crystal & symmetry & case & functional & remark & result \\
\hline
tetragonal TaAs & No. 109 & (105) surface plane & ML-r2SCAN meta-GGA & - & surface energy 2.13 J/m2 \\
monoclinic La6As2PTe3 & No. 5 & (101) surface plane & ML-r²SCAN+rVV10 & - & work function 2.93 eV \\
tetragonal ordered Sr0.5Ca0.5Te0.75Se1.25 & No. 123 & (001) surface plane & ML-r²SCAN+rVV10 & - & surface energy 0.29 J/m2 \\
Ba2Ag2ThSe5 & C2/m & - & ML-r2SCAN meta-GGA & - & electronic permittivity by r2SCAN 6.68 \\
hexagonal Na3P(0001) covered by trirutile MgSb2O6(001), fit 2 & - & - & ML-r²SCAN+rVV10 & this method failed a lab check & work of separation 1.99 J/m² \\
tetragonal TmBi2O4Br & No. 123 & - & ML-r2SCAN meta-GGA & without LO-TO splitting & highest zone-center phonon frequency 551 cm-1 \\
monoclinic K2CrAu2Se7S3 & No. 8 & - & ML-r²SCAN+rVV10 & without LO-TO splitting & highest zone-center phonon frequency 405 cm-1 \\
Pb3Ru on amorphous SiO2 & - & - & ML-r2SCAN meta-GGA & a learned potential made the glass; this method failed a lab check & effective work function 3.91 eV \\
Rh(001) on SiC(110) (zinc blende structure) & - & - & ML-r²SCAN+rVV10 with HSE06 band edges & - & electron barrier 0.93 eV \\
Pnma CaSc2O4(001) on F-43m BAs(110) & - & - & ML-r²SCAN+rVV10 & this method failed a lab check & work of separation 1.31 J/m² \\
K4Nb2Si8O23 & P-1 & (023) surface & ML-r²SCAN+U & - & surface energy 0.93 J/m2 \\
ZrZn2 on a Si(110) substrate, with Ge segregation & - & - & ML-r²SCAN with HSE06 band edges & this method failed a lab check & electron barrier 0.33 eV \\